Estimated by a model fitted to DFT

* P-3m1 MgAl2C2(10-11) on I4/mmm Sr2TiO4(110): ML-r2SCAN+rVV10 separation work 1.7 J/m²
* Os (0001) on a Si-ended Mo5Si3 (110) (W5Si3 structure) substrate: ML-r2SCAN+rVV10 (remark: this method has passed no lab check, and failed one on pairs that react) ideal work of separation (W_sep) 4.5 J/m²
* Zn(0001) on Ti-ended TiB2(0001) (aluminium diboride structure): ML-r2SCAN+rVV10 (remark: this method has passed no lab check, and failed one on pairs that react) ideal work of separation (W_sep) 3.5 J/m²
* Cmce KO(010) on R-3m NaLuS2(0001): ML-r2SCAN+rVV10 separation work 0.9 J/m²
* P63/mmc Nb2GaC(0001) on R-3m LiCoO2(0001): ML-r2SCAN+rVV10 (remark: this method failed a lab check: work of separation) separation work 0.8 J/m²
* R-3c Al2O3(01-12) on I41/a ZrGeO4(001): ML-r2SCAN+rVV10 separation work 2.9 J/m²
* Fm-3m ScAs(100) on Pm-3n W(100): ML-r2SCAN+rVV10 separation work 2.9 J/m²
* Au (111) (Fm-3m) on MgWO4 (110) (P2/c): ML-r2SCAN+rVV10 (remark: this method failed a lab check: work of separation) separation work 0.5 J/m²
* TiB2 (10-12) (P6/mmm) on Sb (0001) (R-3m): ML-r2SCAN+rVV10 separation work 1.9 J/m²
* LaZn (100) (Pm-3m) on Hf5Te4 (110) (I4/m): ML-r2SCAN+rVV10 separation work 1.5 J/m²
* CoGe (001) (C2/m) on WC (10-10) (P-6m2): ML-r2SCAN+rVV10 separation work 3.8 J/m²
* LaFeO3 (100) (Pnma) on InGaP2 (100) (P-4m2) [zincblende (110)]: ML-r2SCAN+rVV10 separation work 1.5 J/m²
* Ce (001) on a MgF2 (110) (rutile structure) substrate: ML-r2SCAN+rVV10 (remark: this method failed a lab check: a work of adhesion's change between two substrates) ideal work of separation (W_sep) 0.8 J/m²
* BeO (11-20) (P63mc) on Sr3V2O8 (0001) (R-3m): ML-r2SCAN+rVV10 separation work 0.6 J/m²
* ScPt3 (111) (Pm-3m) on Cu (100) (Fm-3m): ML-r2SCAN+rVV10 separation work 3.5 J/m²
* NaCl (100) (Fm-3m) on LaAlO3 (110) (Pm-3m): ML-r2SCAN+rVV10 separation work 0.4 J/m²
* PdSb2 (100) (Pa-3) on Co2FeAl (100) (Fm-3m): ML-r2SCAN+rVV10 separation work 2.7 J/m²
* Ni2Si (101) (Pnma) on Pt2Si (112) (I4/mmm): ML-r2SCAN+rVV10 separation work 3.3 J/m²
* I4/mmm TiGa3(112) on P-31m PbSb2O6(10-12): ML-r2SCAN+rVV10 (remark: this method failed a lab check: work of separation) separation work 2.1 J/m²
* SiO2 (001) (P41212) on Sr2Si (100) (Pnma): ML-r2SCAN+rVV10 separation work 2.8 J/m²
* RuAl(110) on B-ended Ta2B(001) (CuAl2 structure): ML-r2SCAN+rVV10 (remark: this method has passed no lab check, and failed one on pairs that react) ideal work of separation (W_sep) 4.7 J/m²
* Pd (100) (Fm-3m) on NiSb2 (101) (Pnnm): ML-r2SCAN+rVV10 separation work 3.1 J/m²
* MgAu (110) (Pm-3m) on GaP (110) (F-43m): ML-r2SCAN+rVV10 (remark: this method failed a lab check: work of separation) separation work 1.2 J/m²
* YGe3 (010) (Cmcm) on YCuS2 (101) (Pnma): ML-r2SCAN+rVV10 (remark: this method failed a lab check: work of separation) separation work 1.7 J/m²